# Predictions of a model fitted to DFT

ML-r2SCAN+rVV10 predicts that Fm-3m Al(100) on Fd-3m C(100) (remark: this method failed a lab check) has a work of separation per unit area of 4.42 J m-2. ML-HSE06 gives Ag2InGaO4(102) (space group I-42m, tetragonal) (from the bulk band edges) a valence band maximum below the vacuum level of 6.52 eV. ML-r2SCAN+rVV10 gives amorphous Ta61Si29Hf10 oxide (remark: a learned potential made the glass) a density (d) of 6.12 g/cm3. an ML model of a dielectric-dependent hybrid with spin–orbit coupling predicts that the LaIn0.75Al0.25O3/SrZrO3 heterojunction grown on LaAlO3(001) (remark: this method failed a lab check) has a VBM of LaAl0.25In0.75O3 relative to SrZrO3 of 0.76 eV. ML-r2SCAN with HSE06 band edges predicts that Mg at the Cu position (MgCu) in Cu2CdGeS4 (space group Pmn21, orthorhombic) (remark: further charges may be stable) has a (0/+) level relative to the valence band maximum of 1.64 eV. ML-HSE06 with spin–orbit coupling gives the In0.9375Al0.0625As0.75P0.25/Ga0.5Al0.5Sb heterojunction grown on InAs(110) (remark: this method failed a lab check) a VBM of In0.9375Al0.0625As0.75P0.25 relative to Al0.5Ga0.5Sb of -0.54 eV. ML-RPBE predicts that Ti2CO2(001) (space group Pmmn, orthorhombic) has an adsorption energy of atomic chlorine at the GGA-RPBE level of 0.23 eV. ML-r²SCAN predicts that SrCuCrS3 (space group P21/m, monoclinic) has a formation energy of -1.32 eV/atom. ML-r2SCAN+rVV10 predicts that a dilute Ge solute in Bi (space group R-3m) has a heat of solution ΔH_sol from the pure element of 0.67 eV. ML-HSE06 gives N at the O position (NO) in ThNpO4 (space group Fd-3m, cubic) (remark: further charges may be stable) a (-/0) level relative to the valence band maximum of 1.16 eV. ML-r2SCAN+rVV10 predicts that monolayer WSi2N4 on a TaC(100) electrode has a work of separation without relaxation of 0.44 J m-2. ML-HSE06 predicts that Zn3TeO6 (space group C2/c, monoclinic) has a high-frequency dielectric constant ε∞ of 3.77.